A fitted model's guesses for materials that may not exist (not first-principles results):

[ML-r2SCAN meta-GGA] non-crystalline Al₀.₅₃B₀.₄₇O₀.₉₈₂N₀.₃₄₅ (remark: a learned potential made the glass): static dielectric constant = 6.95
[ML-r2SCAN meta-GGA] non-crystalline 56TeO₂·40SiO₂·4ZrO₂ (remark: a learned potential made the glass): static dielectric constant = 12.1
[ML-r2SCAN meta-GGA] non-crystalline H₂₇P₄₄Al₂₉ (2.031 g/cc) (remark: a learned potential made the glass): static dielectric constant = 10.7
[ML-r2SCAN meta-GGA] amorphous Sn42In30Si28 oxide (remark: a learned potential made the glass): static dielectric constant = 11.7
[ML-r2SCAN meta-GGA] non-crystalline 81TiO₂-14.3In₂O₃-4.8Y₂O₃ (mol%) (remark: a learned potential made the glass): static dielectric constant = 26.1
[ML-r2SCAN meta-GGA] non-crystalline 55.2SiO₂-20.7B₂O₃-17.2K₂O-6.9WO₃ (mol%) (remark: a learned potential made the glass): static dielectric constant = 5.23
[ML-r2SCAN meta-GGA] amorphous Zr45P28La27 oxide (remark: a learned potential made the glass): static dielectric constant = 16.8
[ML-r2SCAN meta-GGA] non-crystalline 44.5In₂O₃-37.3Ga₂O₃-18.2GeO₂ (mol%) (remark: a learned potential made the glass): static dielectric constant = 13.6
[ML-r2SCAN meta-GGA] amorphous Ru93Al7 oxide (remark: a learned potential made the glass): static dielectric constant = 16.7
[ML-r2SCAN meta-GGA] non-crystalline 72.4B₂O₃-27.6SiO₂ (mol%) (remark: a learned potential made the glass): static dielectric constant = 3.64
[ML-r2SCAN meta-GGA] amorphous Ta36Ti34S17Si13 oxide (remark: a learned potential made the glass): static dielectric constant = 14.8
[ML-r2SCAN meta-GGA] amorphous Co92P8 oxide (remark: a learned potential made the glass): static dielectric constant = 12.5
[ML-r2SCAN meta-GGA] non-crystalline 60.3Al₂O₃-34.7MgO-5Y₂O₃ (mol%) (remark: a learned potential made the glass): static dielectric constant = 9.3
[ML-r2SCAN meta-GGA] a-In₂₉As₆Zr₆₅ (remark: a learned potential made the glass): static dielectric constant = 18.4
[ML-r2SCAN meta-GGA] melt-quenched amorphous In0.52Hf0.3La0.18OxNy (N/(N+O) = 0.07) (remark: a learned potential made the glass): static dielectric constant = 19.7
[ML-r2SCAN meta-GGA] non-crystalline 36.1Ta₂O₅-63.9ZrO₂ (mol%) (remark: a learned potential made the glass): static dielectric constant = 21.0